Crystal	Space group	Method	Remark	Result
β-(Al0.625Ga0.375)2O3/β-Al0.5In0.25Ga1.25O3 heterojunction, (001) orientation, at the in-plane lattice constant of β-AlGaO3	-	an ML model of a dielectric-dependent hybrid+SOC	this method failed a lab check	VBM of the first layer relative to the second layer -0.32 eV
monoclinic Li2Mg2Al3Cu4Ni3	Cm	ML-r²SCAN+rVV10	-	modulus of elasticity in shear 50 GPa
cubic Cu4Te6Mo5	Im-3	ML-r2SCAN meta-GGA	-	modulus of elasticity in shear 27.6 GPa
amorphous Sn10As29S61 (at.%)	-	an ML model of a learned potential	-	density ρ 3.19 g cm⁻³